Calculated results with some random noise added

Calculations on the Ca_Al-Hf_Al pair in alpha-Al2O3 in R-3c with approximate HSE06 yield a distance of the +1/0 level below the conduction band of 7.53 eV.

With approximate HSE06, we obtain for B on Si's site next to interstitial Mn in silicon (remark: at or just beyond a band edge in HSE06) a 0/-1 level below the conduction band minimum of 0.33 eV.

Calculations on Ga on In's site next to N on O's site in bixbyite In2O3 in Ia-3 with approximate HSE06 yield a charge transition level (+1/0) below the conduction band minimum of 0.8 eV.

With approximate HSE06, we obtain for a single S vacancy adjacent to P occupying one S site in 2H-MoS2 in P63/mmc (remark: P_S–v_S(-2) has its parts in two layers) a distance of the -1/-2 level below the conduction band of 0.29 eV.

With approximate HSE06, we obtain for one O atom in an interstitial position and a vacant Si site on neighbouring sites in β-Si3N4 in P63/m (remark: v_Si–O_i(0) can rearrange into a lower defect; v_Si–O_i(-1) can rearrange into a lower defect; v_Si–O_i can rearrange into a lower defect) a ε(0/-1) measured down from the conduction band edge of 4.3 eV.

Calculations on a complex of Ge at a site normally held by Al and S occupying one N site at nearest-neighbour separation in wurtzite AlN with approximate HSE06 yield a CBM-referenced depth of ε(-1/-2) of 0.15 eV.

With approximate HSE06, we obtain for Ga substituting for Si paired with substitutional Ga on the Si sublattice in 4H-SiC a 0/-1 thermodynamic level below the CBM of 2.63 eV.